Compound & Method & Maximum polar-mode LO frequency ω_LO [cm⁻¹] \\
\hline
parawollastonite-type CdSiO₃ & ML-r2SCAN & 1112 \\